Estimates for ideal, clean interfaces

With ML-r2SCAN+rVV10, we obtain for the V-terminated SrVO3(001)–Ir(001) interface (remark: this method has passed no lab check, and failed one on pairs that react) a work of separation W_sep of 2.2 J m-2.
Calculations on GaSb(111)A deposited on MgB4(100) with ML-r2SCAN+rVV10 yield a work of separation W_sep of 0.8 J m-2.
Calculations on Ni3Si(111) deposited on c-BN(111)A with ML-r2SCAN+rVV10 (remark: this method failed a lab check: work of separation) yield a work of separation W_sep of 3.6 J m-2.
With ML-r2SCAN+rVV10, we obtain for NbB(010) deposited on Ni2B(101) a work of separation W_sep of 5.3 J m-2.
Calculations on cubic LaAlO3(110) deposited on BaNiO3(10-10) with ML-r2SCAN+rVV10 yield a work of separation W_sep of 1 J m-2.
With ML-r2SCAN+rVV10, we obtain for CoSi(100) deposited on CaMg2N2(10-11) (remark: this method failed a lab check: work of separation) a work of separation W_sep of 1.4 J m-2.
Calculations on Os(0001) deposited on WS2(0001) with ML-r2SCAN+rVV10 (remark: this method failed a lab check: work of separation) yield a work of separation W_sep of 1.2 J m-2.
With ML-r2SCAN+rVV10, we obtain for Ca2SiO4(100) deposited on MgI2(01-11) a work of separation W_sep of 1 J m-2.
Calculations on Pt2Si(112) deposited on ThNi2(10-10) with ML-r2SCAN+rVV10 yield a work of separation W_sep of 4.1 J m-2.
Calculations on LuS(100) deposited on CdZnTe2(100) [zincblende (110)] with ML-r2SCAN+rVV10 (remark: this method failed a lab check: work of separation) yield a work of separation W_sep of 0.7 J m-2.
With ML-r2SCAN+rVV10, we obtain for TaN(11-20) [P-6m2] deposited on Si2N2O(010) (remark: this method failed a lab check: work of separation) a work of separation W_sep of 4.1 J m-2.
With ML-r2SCAN+rVV10, we obtain for BaO2(001) deposited on Li2O(111) a work of separation W_sep of 0.4 J m-2.
With ML-r2SCAN+rVV10, we obtain for P21/m Ir4Si5(001) on Fm-3m Be2C(111) (remark: this method failed a lab check: work of separation) a work of separation W_sep of 1.8 J m-2.
With ML-r2SCAN+rVV10, we obtain for AuSn(0001) deposited on GaP(111)B (remark: this method failed a lab check: work of separation) a work of separation W_sep of 2.1 J m-2.
Calculations on Y2C3(110) deposited on VFeSb(110) with ML-r2SCAN+rVV10 (remark: this method failed a lab check: work of separation) yield a work of separation W_sep of 2.8 J m-2.
With ML-r2SCAN+rVV10, we obtain for PtCoO2(0001) deposited on Al5C3N(0001) (remark: this method failed a lab check: work of separation) a work of separation W_sep of 3.8 J m-2.
Calculations on Pd20Te7(11-20) deposited on Sc4C3(100) with ML-r2SCAN+rVV10 (remark: this method failed a lab check: work of separation) yield a work of separation W_sep of 2.6 J m-2.
Calculations on PdAs2(100) deposited on Ir(100) with ML-r2SCAN+rVV10 yield a work of separation W_sep of 3.5 J m-2.
Calculations on BaO(100) deposited on DyCl3(001) with ML-r2SCAN+rVV10 yield a work of separation W_sep of 0.3 J m-2.
With ML-r2SCAN+rVV10, we obtain for MgAg(111) deposited on Co2MnGe(110) a work of separation W_sep of 2.4 J m-2.
Calculations on LaSe(100) deposited on β-W(100) with ML-r2SCAN+rVV10 yield a work of separation W_sep of 2.2 J m-2.
With ML-r2SCAN+rVV10, we obtain for Nb5N6(0001) deposited on Ta2Te3(20-1) a work of separation W_sep of 1.5 J m-2.
With ML-r2SCAN+rVV10, we obtain for TlInSe2(211) deposited on SiSe2(010) a work of separation W_sep of 0.2 J m-2.
Calculations on TaO2(101) deposited on NbRu(111) with ML-r2SCAN+rVV10 yield a work of separation W_sep of 3.1 J m-2.